These calculated values have been blurred a little, so none is exact.

If you need the metastable E_CBM - E(-2/-1) for a complex of Si on the Hf site and a N interstitial in baddeleyite-type hafnium dioxide, approximate HSE06 gives 0.31 eV.
The predicted metastable E_CBM - E(+2/+3) for a complex of S on the O site and Sn on the Hf site in monoclinic hafnium dioxide (remark: a level of S_O–Sn_Hf may be missing), using approximate HSE06, is about 4.29 eV.
For a complex of Ge on the Si site and a H interstitial in β-trisilicon tetranitride, the metastable E_CBM - E(0/+1) at the approximate HSE06 level of theory is about 2.49 eV.
For an O vacancy in wurtzite beryllia, the metastable E_CBM - E(-1/0) expected from approximate HSE06 is about 1.64 eV.
For the metastable E_CBM - E(+2/+3) of a complex of In on the Hf site and N on the O site in monoclinic hafnium dioxide, approximate HSE06 yields about 3.9 eV.
The approximate HSE06 data give the metastable E_CBM - E(-2/-1) for Ba on the Hf site in m-hafnium dioxide as about 4.4 eV.
Here the metastable E_CBM - E(-1/0) for a complex of Mg on the Al site and a La vacancy in rhombohedral lanthanum aluminum oxide (#167) (remark: the host may rearrange around Mg_Al–v_La(0)) is given by approximate HSE06 as about 4.5 eV.
The table lists the approximate HSE06 metastable E_CBM - E(+5/+6) for a complex of C on the O site and W on the Hf site in hafnium zirconate (#7, ordered alloy) (remark: the host may rearrange around C_O–W_Hf(+6); C_O–W_Hf(+6) may not be converged) as about 3.26 eV.
